compound & theory & remark & electron barrier [eV] \\
\hline
CaAu5 on AlGaN2(10-10) & ML-r2SCAN with HSE06 band edges & this method failed a lab check & 1.90 \\
interface between Be$_{2}$Fe and InGaP$_{2}$(001) & ML-r2SCAN with HSE06 band edges & this method failed a lab check & 0.70 \\
interface between ScAu and BP(110) & ML-r2SCAN with HSE06 band edges & this method failed a lab check & 1.28 \\
interface between Ga and c-BN(001) & ML-r2SCAN with HSE06 band edges & this method failed a lab check & 3.12 \\
LaNi3 on Ge(001) & ML-r2SCAN with HSE06 band edges & this method failed a lab check & 0.31 \\
interface between LaGe and 3C-SiC(110) & ML-r2SCAN with HSE06 band edges & this method failed a lab check & 0.62 \\
ScIn3 on InAlAs2(110) & ML-r2SCAN with HSE06 band edges & this method failed a lab check & 0.36 \\
interface between Au$_{3}$Cu and ZnTe(110) & ML-r2SCAN with HSE06 band edges & this method failed a lab check & 1.22 \\